Rough figures, taken from calculations and perturbed at random.

Q: What is the approximate HSE06 + spin-orbit coupling electron barrier from the first layer into the second for InAs0.1875P0.8125/In0.4375Ga0.5625As on InP(001)? A: 0.01 eV.
Approximate HSE06 + spin-orbit coupling puts the electron barrier from the first layer into the second for the AlxGa1−xN (x = 0.4375)–AlxGa1−xN (x = 0.6875) heterointerface, coherently strained to (0001)-oriented AlN at about 0.4 eV.
If you need the binding energy (positive if they attract) (S_O(+6) + Y_Hf(-1) → S_O–Y_Hf(+5)) for S on O's site next to Y on Hf's site in monoclinic HfO2 (P21/c) (remark: the host may rearrange around S_O–Y_Hf(+5); S_O–Y_Hf(+5) may not be converged; the host may rearrange around S_O(+6); S_O(+6) may not be converged; a level of S_O–Y_Hf may be missing), approximate DFT (r2SCAN) gives 1.8 eV.
The work of separation that approximate r2SCAN+rVV10 assigns to I4/mcm Cr5B3(112) on P63mc ZnS(10-10) [4H polytype] (remark: this method failed a lab check: work of separation) is 2.00 J/m².
Going by approximate r2SCAN (VASP, relaxed, cells: 2, spin orbit: False), the segregation energy from the bulk for Sn for Si in plane 3 (site 3, with 4 Si as neighbours) at a contact of amorphous Ni0.50Si0.50 on Si, sample 4 should be about -0.02 eV.
Q: What is the approximate hybrid DFT (HSE06) binding energy (positive if they attract) (between neutral defects) for a pair made of a tin-site vacancy and hydrogen in an interstitial position (V_Sn–H_i) in rutile SnO2 (P42/mnm) (remark: the host may rearrange around v_Sn–H_i(0); v_Sn–H_i can rearrange into a lower defect; v_Sn(0) can rearrange into a lower defect; the host may rearrange around v_Sn(0); v_Sn can rearrange into a lower defect)? A: about 3.49 eV.
What does approximate PBE0 give for the transition level above valence band (-2/-3) of Mg on B's site next to a vacancy of B in BN (F-43m) (remark: Mg_B–v_B can rearrange into a lower defect)? about 3.5 eV.
For the Ru(10-13) GB with C_i at site 1 and C_Ru at the small-volume site, approximate DFT (r2SCAN) gives the segregation energy per defect as 0.35 eV.
Within approximate hybrid DFT (HSE06), the binding energy (positive if they attract) (between neutral defects) for S on Ge's site next to S on Ge's site in diamond-cubic Ge (Fd-3m) comes to about 1.31 eV.
The predicted shift of the electron barrier for Ga for Si in plane 5 (site 3, with 4 Si as neighbours) at a contact of amorphous Ti0.50Si0.50 on Si, wide sample 3, using approximate r2SCAN (VASP, relaxed, k points: 3), is 0.48 eV.
Entry for a pair made of an oxygen-site vacancy and an oxygen-site vacancy (V_O–V_O) in tetragonal SnO: approximate DFT (r2SCAN) metastable transition level above valence band (+1/0) = about 0.01 eV.
For vacancy-assisted diffusion of substitutional zinc on platinum sites in fcc Pt, the activation energy of diffusion at the approximate DFT (r2SCAN) level of theory is 1.64 eV.
Approximate hybrid DFT (HSE06) migration barrier (along [0 0 1]) for tungsten diffusing interstitially in α-quartz GeO2 (+2 charge state) (remark: r2SCAN's barrier changed by +0.51 eV from the smaller supercell to the larger, so it may not be converged in the cell's size; In r2SCAN a form with the displaced host atom further from the guest, or the host further rearranged, lies up to 0.1 eV below the lowest compact form): about 1.63 eV.
